Rough figures, taken from calculations and perturbed at random

| crystal | space group | system | method | remark | result |
|---|---|---|---|---|---|
| diamond cubic Si | Fd-3m | substitutional S on the Si site as a nearest neighbour of Ni at an interstitial site | approximate HSE06 | - | reaction energy gain for S_Si(+2) + Ni_i(0) → S_Si–Ni_i(+2) 0.61 eV |
| C | Fd-3m | beryllium at a carbon site next to a P_C substitution | approximate HSE06 | - | binding energy (positive if they attract) (Fermi level at the valence band's top) 1.86 eV |
| wurtzite GaN | - | fluorine atom occupying a nitrogen site paired with oxygen replacing a nitrogen atom | approximate HSE06 | - | binding energy (attraction positive) for F_N(+2) + O_N(+1) → F_N–O_N(+3) -0.93 eV |
| CuAu-I ordered InGaAs2 | P-4m2 | Be on the Ga sublattice as a nearest neighbour of Te at a site normally held by As, an ordered alloy | approximate HSE06 | - | pair binding energy (Be_Ga(-1) + Te_As(+1) → Be_Ga–Te_As(0)) 0.3 eV |
| α-quartz SiO2 | - | As on Si's site next to B on Si's site | approximate HSE06 | the host may rearrange around As_Si–B_Si(-2) | fixed-charge binding energy for As_Si(-1) + B_Si(-1) → As_Si–B_Si(-2) -0.61 eV |
| monoclinic HfO2 | P21/c | Ca occupying one Hf site next to N substituting for O | approximate HSE06 | - | binding energy for Ca_Hf(-2) + N_O(+2) → Ca_Hf–N_O(0) 1.61 eV |
| theta-Al2O3 | - | F on O's site next to F on O's site | approximate HSE06 | - | binding energy (Fermi level at the valence band's top) -0.53 eV |
| 4H-SiC | P63mc | Be on Si's site next to P on C's site | approximate HSE06 | - | binding energy (attraction positive) for Be_Si(0) + P_C(+1) → Be_Si–P_C(+1) 1.79 eV |
| c-BN | - | empty B lattice site next to O at a site normally held by N | approximate HSE06 | - | binding energy (positive if they attract) (between neutral defects) 5.58 eV |
| crystalline InGaZnO4, with Ga and Zn ordered in rows | - | Sn on Ga's site next to Zn on Ga's site | approximate HSE06 | - | binding energy with the Fermi level at the conduction band's bottom 0.51 eV |
| monoclinic ZrO2 | P21/c | complex of substitutional Ca on the Zr sublattice and a Ta atom occupying a Zr site | approximate HSE06 | the host may rearrange around Ca_Zr(0) | neutral-state association energy 3.06 eV |
| orthorhombic Si2N2O | - | C on N's site next to C on N's site | approximate HSE06 | - | binding energy of the neutral pair 0.46 eV |
| hafnon, HfSiO4 | - | complex of substitutional Al on the Si sublattice and F in place of one O atom | approximate HSE06 | - | binding energy (Fermi level at mid-gap) 1.39 eV |
| wurtzite AlN | - | Li on the Al sublattice immediately neighbouring Li occupying one Al site | approximate HSE06 | Li_Al–Li_Al can rearrange into a lower defect | pair binding energy (Li_Al(-2) + Li_Al(-1) → Li_Al–Li_Al(-3)) -0.63 eV |
| beta-Ga2O3 | - | Li on Ga's site next to a vacancy of O | approximate HSE06 | - | defect-pair binding energy for Li_Ga(-2) + v_O(+2) → Li_Ga–v_O(0) 2.71 eV |
| diamond-cubic Ge | Fd-3m | Si on Ge's site next to a vacancy of Ge | approximate HSE06 | - | pair binding energy at total charge 0 -0.18 eV |
| Hf0.5Zr0.5O2 in hafnia's polar orthorhombic form, with Hf and Zr in alternate (001) planes | - | La in place of one Hf atom paired with a Mg atom occupying a Hf site | approximate HSE06 | the host may rearrange around La_Hf–Mg_Hf(+2); the host may rearrange around La_Hf(+1); the host may rearrange around Mg_Hf(+1); a lower state of Mg_Hf(+1) may be missing | reaction energy gain for La_Hf(+1) + Mg_Hf(+1) → La_Hf–Mg_Hf(+2) 0.75 eV |
| bixbyite In2O3 | - | C_O substitution paired with a H atom at an interstitial site | approximate HSE06 | - | binding energy (positive if they attract) (C_O(+2) + H_i(+1) + 4 e⁻ → C_O–H_i(-1)) 1.45 eV |
| zinc-blende SiGe | - | Sb_Si-Sn_Ge pair, an ordered alloy | approximate HSE06 | Sn_Ge(0) can rearrange into a lower defect | binding energy for all-neutral constituents -0.37 eV |